Estimated by a model fitted to DFT

Crystal & Functional & Remark & Ideal work of separation [J/m²] \\
\hline
P$\bar{6}$m2 WC(10$\bar{1}$0) deposited on R$\bar{3}$ NaBiO$_3$(0001) & surrogate r2SCAN+rVV10 & this method failed a lab check: work of separation & 0.4 \\
Immm Nb$_3$B$_4$(101) deposited on Fm$\bar{3}$m CoSi$_2$(111) & surrogate r2SCAN+rVV10 & - & 3.7 \\
P-3m1 Mg3Sb2(0001) on F-43m AgI(111)B & surrogate r2SCAN+rVV10 & - & 0.7 \\
Pm-3m PdCu3(110) on P42/mnm CoGa3(100) & surrogate r2SCAN+rVV10 & - & 3.3 \\
Fm$\bar{3}$m LaH$_2$(111) deposited on 4H SiC(0001)B & surrogate r2SCAN+rVV10 & this method failed a lab check: work of separation & 3.1 \\
Fm$\bar{3}$m TiN(100) deposited on Fm$\bar{3}$m ThP(100) & surrogate r2SCAN+rVV10 & - & 1.2 \\
C2/c Nb$_2$O$_5$(100) deposited on I4$_1$22 CdAs$_2$(110) & surrogate r2SCAN+rVV10 & - & 0.8 \\
Im$\bar{3}$m Nb(110) deposited on Pm$\bar{3}$m Ti$_3$AlN(100) & surrogate r2SCAN+rVV10 & - & 3.6 \\